## KLiMnAs2O6 (P21), neutral O vacancy, O-rich
ML-r2SCAN+U results
formation energy: 2.83 eV

## CoV₇ (R3̄m), (011̄2) slab
ML-r²SCAN results
work function: 3.92 eV

## crystalline W₃TiC₄ electrode on amorphous Al₂O₃
ML-r²SCAN results
remark: a learned potential made the glass
unrelaxed work of separation: 1.07 J/m²

## Ca2VNi3Sn3 (P-6)
ML-r²SCAN results
formation energy: -0.37 eV per atom

## BiTlTi₆ (Pmmm), neutral thallium monovacancy, Tl-rich limit
ML-r²SCAN results
formation energy: 3.10 eV

## AlMo electrode on amorphous ZrO₂
ML-r²SCAN results
remark: a learned potential made the glass; this method failed a lab check
effective work function: 3.74 eV

## amorphous 19.3La₂O₃–18.6Ta₂O₅–35.9HfO₂–26.2TeO₂ (mol%)
ML-r2SCAN with HSE06's shift results
remark: a learned potential made the glass; this method failed a lab check
estimated Tauc gap: 4.36 eV

## Sr₃BaO₄ (Cmmm), holmium-on-strontium substitution
ML-r2SCAN with HSE06 band edges results
remark: further charges may be stable; 4f levels left out
transition level above valence band (+1/0): 4.16 eV

## AlGaBaTe₄ (P4/nbm)
ML-r2SCAN+rVV10 results
hole mass: 0.72 m_e

## cubic Ag (111) on top of orthorhombic HfSi (001)
ML-r2SCAN+rVV10 results
remark: this method failed a lab check
work of separation: 2.21 J/m²

## AgZnAlLiSe₄ (P1̄), lithium diffusing interstitially, ion charge: 1, path: the easiest
ML-r2SCAN on a learned potential's paths results
migration barrier: 0.26 eV

## In₀.₁₂₅Ga₀.₈₇₅As₀.₁₂₅P₀.₈₇₅–In₀.₁₈₇₅Al₀.₄₃₇₅Ga₀.₃₇₅P heterointerface on a (001) GaAs substrate
ML-HSE06 + spin-orbit coupling results
remark: this method failed a lab check
electron barrier from the first layer into the second: -0.16 eV

## KMgF₃ (110) (cubic perovskite type) covered by Rh (111)
ML-r2SCAN+rVV10 with HSE06 band edges results
electron barrier: 3.83 eV

## ZrPo (Fdd2)
ML-r2SCAN+rVV10 results
plasma frequency: 0.91 eV

## Ta₂Se–1L-GeS interface
ML-r2SCAN+rVV10 with HSE06 band edges results
remark: this method failed a lab check
electron barrier: 0.81 eV

## PdScTe2 (P-3m1)
ML-r2SCAN+rVV10 results
estimated band gap: 0.00 eV

## Mg₂Sr₂Te₃O (Fmm2), (100) slab, from the bulk band edges
ML-HSE06 results
ionization potential: 5.09 eV

## MnCu₄N₅ (Cc)
ML-HSE06 results
formation energy: 0.26 eV per atom

## amorphous Si₀.₇₇Mg₀.₁₇B₀.₀₆O₁.₆₆₈N₀.₀₈₈
ML-r2SCAN+rVV10 results
remark: a learned potential made the glass
Young's modulus: 75 GPa

## In6WO12 (R-3), Zn on In's site
ML-DD-RSH-CAM results
remark: further charges may be stable
transition level above valence band (+1/0): 1.55 eV

## Pb₂MnLiO₆ (P1̄)
ML-r2SCAN+U and HSE06 results
static dielectric constant: 26.5

## tetragonal Ba₂ZrS₄ (001) with a tetragonal AlInP₂ (112) [zincblende (110)] overlayer
ML-r2SCAN+rVV10 with HSE06 band edges results
valence offset (film less substrate): 0.81 eV

## NbC (001) (rock salt type) covered by Zn (0001)
ML-r2SCAN+rVV10 results
remark: this method failed a lab check
work of separation: 1.30 J/m²

## Sc₂O₆Sb (Pbcn), (100) slab
ML-r²SCAN results
adsorption energy of H by r2SCAN: -2.41 eV